A fitted model's guesses for known or invented materials.

[ML-r²SCAN with HSE06 band edges] Mg₂Y/β-Ga₂O₃(100) interface (remark: this method failed a lab check): n-type barrier height = 0.02 eV
[ML-r2SCAN] Y6FeCu2GeSe13 [C2/m]: r2SCAN electronic dielectric constant = 9.7
[ML-r2SCAN] Co₃Sc₂Zr₃Y₉Ge₁₀ [Pmm2]: modulus of rigidity = 58 GPa
[ML-r2SCAN] Cr₄W₃Al₄NaO₂₇ [Pc]: modulus of rigidity = 42.2 GPa
[ML-BEEF-vdW, on RPBE's structures] intermetallic NiLa(0 1 1) slab [Pnma]: E_ads(S) from BEEF-vdW = -3.21 eV
[ML-r²SCAN with HSE06's shift] amorphous 57.1ZrO₂·33HfO₂·9.9La₂O₃ (remark: a learned potential made the glass; this method failed a lab check): estimated optical band gap Eg from the Tauc plot = 5.23 eV
[ML-HSE06] SrSi₂O₅(0 0 1) slab [C2/c], from the bulk band edges: E_vac − E_VBM = 6.15 eV
[ML-r2SCAN] stillwellite-type PbBPO₅: K0 = 101 GPa